Estimated by a model fitted to DFT

rock-salt MgO, Fe substituting Mg and migrating via a Mg vacancy, q = -3 by ML-estimated r2SCAN => energy barrier for diffusion (excluding formation) 1.81 eV
α-quartz GeO2 in P3121, C_O substitutional defect directly beside the Y_Ge substitutional defect by ML-estimated HSE06 (remark: shallow levels aren't counted) => depth of the -1/-2 level below the CBM 0.58 eV
monoclinic ZrO2, S_O substitution beside Na at a Zr site by ML-estimated HSE06 => binding energy (positive if they attract) (Na_Zr(-1) + S_O(+4) → Na_Zr–S_O(+3)) 4.03 eV
beta-Ga2O3, complex of the Co_i defect and a vacancy on the Ga sublattice at nearest-neighbour separation by ML-estimated HSE06 => binding energy (positive if they attract) (v_Ga(-3) + Co_i(+2) → v_Ga–Co_i(-1)) 3.99 eV
hexagonal La2O3 in P-3m1, O vacancy directly beside substitutional C on the La site by surrogate HSE06 => binding energy (attraction positive) for C_La(-5) + v_O(0) → C_La–v_O(-5) 1.06 eV
alpha-quartz SiO2 in P3221, Be on Si's site next to Be on Si's site by ML-HSE06 => charge-conserving binding energy for Be_Si(-2) + Be_Si(-2) → Be_Si–Be_Si(-4) -2.77 eV
diamond cubic Si in Fd-3m, extra Co atom between lattice sites and the C_i defect side by side by ML-HSE06 => energy released by the reaction C_i(0) + Co_i(+1) → C_i–Co_i(+1) 0.99 eV
litharge-type SnO, diffusing Pd interstitials with charge 0 by ML-r2SCAN => energy barrier for diffusion (excluding formation) 0.63 eV
diamond-cubic Ge in Fd-3m, complex of silicon on the germanium site and a zinc atom occupying a germanium site by estimated HSE06 => binding energy with the Fermi level at mid-gap -0.05 eV
α-GaN, complex of a lithium atom occupying a gallium site and a nitrogen atom at an interstitial site by estimated HSE06 (remark: shallow levels aren't counted) => energy of the +2/+1 transition below the conduction band bottom 2.63 eV
h-BN, Ge substituting for B as a nearest neighbour of Si occupying one B site by ML-estimated HSE06 => complex binding energy for total charge 0 1.41 eV
2H-WSe2 in P63/mmc, Li_W-Nb_W pair by estimated HSE06 => complex binding energy, Li_W(+1) + Nb_W(-1) → Li_W–Nb_W(0) 0.7 eV
rutile SnO2, Ca on Sn's site next to F on O's site by ML-estimated HSE06 => reaction energy gain for Ca_Sn(0) + F_O(+1) → Ca_Sn–F_O(+1) 0.94 eV
bixbyite Sc2O3, C on O's site next to Ge on Sc's site by ML-estimated HSE06 => pair binding energy (C_O(+4) + Ge_Sc(+1) → C_O–Ge_Sc(+5)) 0.7 eV
alpha-Al2O3, P at a site normally held by Al and one Sn atom in place of a host Al atom side by side by ML-HSE06 => neutral-state association energy 0.92 eV
wurtzite ZnO in P63mc, F on the O sublattice in the first coordination shell of C at an interstitial site by surrogate HSE06 => energy lowering upon pairing, F_O(+1) + C_i(+1) → F_O–C_i(+2) -0.49 eV
monoclinic HfO2 in P21/c, one La atom in place of a host Hf atom with the F interstitial as its nearest neighbour by ML-HSE06 => neutral complex dissociation energy 1.79 eV
ZnSe in F-43m, mobile interstitial In [+3], zinc-blende by ML-predicted r2SCAN => rate-limiting migration barrier 1.31 eV
4H-SiC, Mn in interstitial configuration carrying total charge 0 by ML-estimated r2SCAN => hopping barrier for long-range diffusion 2.53 eV
β-Si3N4, substitutional Sn on the Si site next to an empty N lattice site by ML-HSE06 (remark: shallow levels aren't counted) => energy of the 0/-1 transition above the valence band top 2.73 eV
SiGe, ordered as zinc blende (the real alloy is random), complex of substitutional arsenic on the germanium sublattice and a Na_i interstitial by ML-predicted HSE06 (remark: shallow levels aren't counted) => +2/0 level, VBM-referenced 0.82 eV
zinc-blende InP, N on the P site paired with a Re atom occupying an In site by estimated HSE06 => binding energy with the Fermi level at mid-gap 0.13 eV
GaP, As interstitial with charge 0, zinc-blende by ML-predicted r2SCAN => migration barrier 0.56 eV
zinc-blende AlAs in F-43m, nearest-neighbor pair of interstitial oxygen and a cobalt interstitial by surrogate HSE06 => binding energy (attraction positive) for Co_i(0) + O_i(0) → Co_i–O_i(0) 0.27 eV